Estimated by a model fitted to DFT

{"compound": "Ru5Si3 (010) (Pbam)/PbS (111) (Fm-3m)", "method": "ML-estimated r²SCAN+rVV10", "remark": "this method failed a lab check: work of separation", "work of separation (WoS) [J/m²]": 1.4}